# Estimates from a network trained on simulations for possibly hypothetical materials

We ran ML-DFT (r2SCAN) on melt-quenched amorphous SiSrON (30.4 at.% Si, 5.8 at.% Sr, 58 at.% O and 5.7 at.% N) (remark: a learned potential made the glass) and found that its energy of formation is -2.78 eV/atom.
We ran ML-DFT (r2SCAN) on amorphous O61Si39 oxynitride with 20% N (remark: a learned potential made the glass) and found that its energy of formation is -2.55 eV/atom.
When melt-quenched amorphous SiAlON (25.6 at.% Si, 13.8 at.% Al, 38.2 at.% O and 22.4 at.% N) is calculated with ML-DFT (r2SCAN) (remark: a learned potential made the glass), the energy of formation is -2.20 eV/atom.
When melt-quenched amorphous SiLaAlON (20.1 at.% Si, 10.4 at.% La, 8.1 at.% Al, 47.8 at.% O and 13.5 at.% N) is calculated with ML-DFT (r2SCAN) (remark: a learned potential made the glass), the energy of formation is -2.75 eV/atom.
When melt-quenched amorphous Se-Sb (48 at.% Sb, balance Se) is calculated with ML-r2SCAN+D3 (remark: a learned potential made the glass), the energy of formation is -0.14 eV/atom.
When melt-quenched amorphous SiLaTiON (23.5 at.% Si, 12.9 at.% La, 2.7 at.% Ti, 39 at.% O and 21.9 at.% N) is calculated with ML-DFT (r2SCAN) (remark: a learned potential made the glass), the energy of formation is -2.51 eV/atom.
When melt-quenched amorphous strontium aluminum silicon oxide (Al/(Sr+Al+Si) = 0.34, Si/(Sr+Al+Si) = 0.16) is calculated with ML-DFT (r2SCAN) (remark: a learned potential made the glass), the energy of formation is -3.18 eV/atom.
When melt-quenched amorphous Te-As-Sb (22 at.% As and 15 at.% Sb, balance Te) is calculated with ML-r2SCAN+D3 (remark: a learned potential made the glass), the energy of formation is 0.07 eV/atom.
When amorphous Si93La7 oxide is calculated with ML-DFT (r2SCAN) (remark: a learned potential made the glass), the energy of formation is -2.98 eV/atom.
We ran ML-DFT (r2SCAN) on melt-quenched amorphous yttrium aluminum silicon scandium oxide (Al/(Y+Al+Si+Sc) = 0.24, Si/(Y+Al+Si+Sc) = 0.22, Sc/(Y+Al+Si+Sc) = 0.11) (remark: a learned potential made the glass) and found that its energy of formation is -3.45 eV/atom.
We ran ML-DFT (r2SCAN) on melt-quenched amorphous barium aluminum silicon tantalum oxide (Al/(Ba+Al+Si+Ta) = 0.24, Si/(Ba+Al+Si+Ta) = 0.18, Ta/(Ba+Al+Si+Ta) = 0.07) (remark: a learned potential made the glass) and found that its energy of formation is -3.14 eV/atom.
When melt-quenched amorphous Te-Se-Sb-As (16 at.% Se, 13 at.% Sb and 5 at.% As, balance Te) is calculated with ML-r2SCAN+D3 (remark: a learned potential made the glass), the energy of formation is 0.05 eV/atom.
When melt-quenched amorphous tantalum aluminum strontium oxide (Al/(Ta+Al+Sr) = 0.33, Sr/(Ta+Al+Sr) = 0.23) is calculated with ML-DFT (r2SCAN) (remark: a learned potential made the glass), the energy of formation is -3.12 eV/atom.
We ran ML-DFT (r2SCAN) on melt-quenched amorphous silicon yttrium magnesium oxide (Y/(Si+Y+Mg) = 0.38, Mg/(Si+Y+Mg) = 0.1) (remark: a learned potential made the glass) and found that its energy of formation is -3.28 eV/atom.
We ran ML-r2SCAN+D3 on melt-quenched amorphous S-Si-Ga (18 at.% Si and 6 at.% Ga, balance S) (remark: a learned potential made the glass) and found that its energy of formation is -0.39 eV/atom.
When melt-quenched amorphous Ti-Si-O (cation ratio Ti:Si = 69:31) is calculated with ML-DFT (r2SCAN) (remark: a learned potential made the glass), the energy of formation is -2.90 eV/atom.
We ran ML-DFT (r2SCAN) on melt-quenched amorphous SiTaAlON (22.8 at.% Si, 10.9 at.% Ta, 2.5 at.% Al, 38.3 at.% O and 25.5 at.% N) (remark: a learned potential made the glass) and found that its energy of formation is -2.08 eV/atom.
When amorphous Te11Ta19Se70 is calculated with ML-r2SCAN+D3 (remark: a learned potential made the glass), the energy of formation is -0.41 eV/atom.
We ran ML-r2SCAN+D3 on melt-quenched amorphous As-S-Se (39 at.% S and 15 at.% Se, balance As) (remark: a learned potential made the glass) and found that its energy of formation is -0.03 eV/atom.
We ran ML-r2SCAN+D3 on melt-quenched amorphous Se-Ge-As-Sb (10 at.% Ge, 9 at.% As and 6 at.% Sb, balance Se) (remark: a learned potential made the glass) and found that its energy of formation is -0.06 eV/atom.
We ran ML-DFT (r2SCAN) on melt-quenched amorphous silicon lanthanum aluminum tantalum oxide (La/(Si+La+Al+Ta) = 0.28, Al/(Si+La+Al+Ta) = 0.24, Ta/(Si+La+Al+Ta) = 0.13) (remark: a learned potential made the glass) and found that its energy of formation is -3.23 eV/atom.
We ran ML-DFT (r2SCAN) on amorphous Y57La27Al16 oxide (remark: a learned potential made the glass) and found that its energy of formation is -3.47 eV/atom.
We ran ML-r2SCAN+D3 on amorphous Sb20Si6As9Te65 (remark: a learned potential made the glass) and found that its energy of formation is 0.03 eV/atom.
When melt-quenched amorphous Te-As-S-Ge (44 at.% As, 4 at.% S and 3 at.% Ge, balance Te) is calculated with ML-r2SCAN+D3 (remark: a learned potential made the glass), the energy of formation is 0.10 eV/atom.
When melt-quenched amorphous Ge-Se-Si-Te-Sb (35 at.% Se, 8 at.% Si, 6 at.% Te and 3 at.% Sb, balance Ge) is calculated with ML-r2SCAN+D3 (remark: a learned potential made the glass), the energy of formation is -0.06 eV/atom.
We ran ML-r2SCAN+D3 on melt-quenched amorphous GaTe$_4$ (remark: a learned potential made the glass) and found that its energy of formation is -0.07 eV/atom.
When melt-quenched amorphous AlSiSrON (21.7 at.% Al, 13.3 at.% Si, 5.2 at.% Sr, 50.8 at.% O and 9 at.% N) is calculated with ML-DFT (r2SCAN) (remark: a learned potential made the glass), the energy of formation is -2.79 eV/atom.
We ran ML-DFT (r2SCAN) on melt-quenched amorphous silicon magnesium lanthanum oxide (Mg/(Si+Mg+La) = 0.36, La/(Si+Mg+La) = 0.2) (remark: a learned potential made the glass) and found that its energy of formation is -3.13 eV/atom.
When melt-quenched amorphous silicon aluminum titanium magnesium oxide (Al/(Si+Al+Ti+Mg) = 0.11, Ti/(Si+Al+Ti+Mg) = 0.09, Mg/(Si+Al+Ti+Mg) = 0.05) is calculated with ML-DFT (r2SCAN) (remark: a learned potential made the glass), the energy of formation is -2.95 eV/atom.
When amorphous La71Si29 oxide is calculated with ML-DFT (r2SCAN) (remark: a learned potential made the glass), the energy of formation is -3.47 eV/atom.
We ran ML-DFT (r2SCAN) on amorphous Si42La38Al20 oxide (remark: a learned potential made the glass) and found that its energy of formation is -3.32 eV/atom.
When melt-quenched amorphous silicon yttrium magnesium oxide (Y/(Si+Y+Mg) = 0.29, Mg/(Si+Y+Mg) = 0.09) is calculated with ML-DFT (r2SCAN) (remark: a learned potential made the glass), the energy of formation is -3.18 eV/atom.